Bi4Al6O15 in No. 15 was studied in ML-r²SCAN shifted to the HSE06 gap, where its absorption threshold for vertical transitions at α = 10 μm⁻¹ equals 4.79 eV.

Na2CaHfS4 in P2/m was studied in ML-r²SCAN shifted to the HSE06 gap, where its absorption threshold for vertical transitions at α = 10 μm⁻¹ equals 3.39 eV.

Within ML-r²SCAN+rVV10 shifted to the HSE06 gap, C12H10Te2 in No. 2 is found to have an absorption threshold for vertical transitions at α = 10 μm⁻¹ of 3.26 eV.

MgP3(SO4)6 in No. 146 was studied in ML-r²SCAN+U shifted to the HSE06 gap, where its absorption threshold for vertical transitions at α = 10 μm⁻¹ equals 1.55 eV.

Within ML-r²SCAN shifted to the HSE06 gap, SrScZnF6 in No. 15 is found to have an absorption threshold for vertical transitions at α = 10 μm⁻¹ of 5.17 eV.

ZnHfN2 in No. 166 was studied in ML-r²SCAN shifted to the HSE06 gap, where its absorption threshold for vertical transitions at α = 10 μm⁻¹ equals 3.70 eV.

Within ML-r²SCAN shifted to the HSE06 gap, Li4TiMnZnN5 in I4/mmm is found to have an absorption threshold for vertical transitions at α = 10 μm⁻¹ of 2.10 eV.

Within ML-r²SCAN+U shifted to the HSE06 gap, Mn4Nb2O9 in No. 26 is found to have an absorption threshold for vertical transitions at α = 10 μm⁻¹ of 3.85 eV.

Within ML-r²SCAN shifted to the HSE06 gap, CsNaCdH4 in Cmcm is found to have an absorption threshold for vertical transitions at α = 10 μm⁻¹ of 4.78 eV.

Within ML-r²SCAN+U shifted to the HSE06 gap, CsCrMo2O8 in No. 164 is found to have an absorption threshold for vertical transitions at α = 10 μm⁻¹ of 4.78 eV.

Cs2Ir3Se4 in No. 69 was studied in ML-r²SCAN+rVV10 shifted to the HSE06 gap, where its absorption threshold for vertical transitions at α = 10 μm⁻¹ equals 2.28 eV.

AgGeAsSe3 in Cc was studied in ML-r²SCAN+rVV10 shifted to the HSE06 gap, where its absorption threshold for vertical transitions at α = 10 μm⁻¹ equals 1.86 eV.

Within ML-r²SCAN+U shifted to the HSE06 gap, NpV3O10 in No. 2 is found to have an absorption threshold for vertical transitions at α = 10 μm⁻¹ of 3.24 eV.

Within ML-r²SCAN shifted to the HSE06 gap, SrSc4Mo5O17 in No. 11 is found to have an absorption threshold for vertical transitions at α = 10 μm⁻¹ of 1.93 eV.

Within ML-r²SCAN+rVV10 shifted to the HSE06 gap, Cs2LaNpSe4 in No. 164 is found to have an absorption threshold for vertical transitions at α = 10 μm⁻¹ of 2.39 eV.

Within ML-r²SCAN shifted to the HSE06 gap, K2CuS2 in No. 71 is found to have an absorption threshold for vertical transitions at α = 10 μm⁻¹ of 2.55 eV.

KCu7CdO2(MoO3)2Cl9 in No. 12 was studied in ML-r²SCAN shifted to the HSE06 gap, where its absorption threshold for vertical transitions at α = 10 μm⁻¹ equals 2.15 eV.

Within ML-r²SCAN shifted to the HSE06 gap, ordered Mg0.8Cd0.2O in No. 12 is found to have an absorption threshold for vertical transitions at α = 10 μm⁻¹ of 5.53 eV.

LaGdZn2As2O2 in No. 99 was studied in ML-r²SCAN shifted to the HSE06 gap, where its absorption threshold for vertical transitions at α = 10 μm⁻¹ equals 2.91 eV.

Within ML-r²SCAN+U shifted to the HSE06 gap, Ni2TiSnO6 in No. 146 is found to have an absorption threshold for vertical transitions at α = 10 μm⁻¹ of 4.32 eV.

ordered BaTe0.75S0.25 in No. 65 was studied in ML-r²SCAN+rVV10 shifted to the HSE06 gap, where its absorption threshold for vertical transitions at α = 10 μm⁻¹ equals 2.94 eV.

Within ML-r²SCAN shifted to the HSE06 gap, CaBO2(OH) in No. 14 is found to have an absorption threshold for vertical transitions at α = 10 μm⁻¹ of 8.22 eV.

Within ML-r²SCAN+rVV10 shifted to the HSE06 gap, SrAlSbS4 in No. 1 is found to have an absorption threshold for vertical transitions at α = 10 μm⁻¹ of 3.36 eV.

K2ScTlBi4F18 in No. 8 was studied in ML-r²SCAN shifted to the HSE06 gap, where its absorption threshold for vertical transitions at α = 10 μm⁻¹ equals 6.21 eV.

antiperovskite Na3OCl was studied in ML-r²SCAN shifted to the HSE06 gap, where its absorption threshold for vertical transitions at α = 10 μm⁻¹ equals 5.09 eV.

ZnTa2(V2O7)3 in No. 14 was studied in ML-r²SCAN shifted to the HSE06 gap, where its absorption threshold for vertical transitions at α = 10 μm⁻¹ equals 3.96 eV.

Within ML-r²SCAN+rVV10 shifted to the HSE06 gap, C8H7O2RbTe in P21/c is found to have an absorption threshold for vertical transitions at α = 10 μm⁻¹ of 3.05 eV.

Within ML-r²SCAN shifted to the HSE06 gap, La2SnS4 in Cmmm is found to have an absorption threshold for vertical transitions at α = 10 μm⁻¹ of 2.74 eV.

Within ML-r²SCAN shifted to the HSE06 gap, Gd2Y3Ga2O10 in No. 8 is found to have an absorption threshold for vertical transitions at α = 10 μm⁻¹ of 3.19 eV.

Within ML-r²SCAN+rVV10 shifted to the HSE06 gap, CsK2BaCl5 in Immm is found to have an absorption threshold for vertical transitions at α = 10 μm⁻¹ of 6.90 eV.

SrScCuGaO5 in No. 13 was studied in ML-r²SCAN shifted to the HSE06 gap, where its absorption threshold for vertical transitions at α = 10 μm⁻¹ equals 3.90 eV.

AgMgPS4 in I-4 was studied in ML-r²SCAN shifted to the HSE06 gap, where its absorption threshold for vertical transitions at α = 10 μm⁻¹ equals 4.21 eV.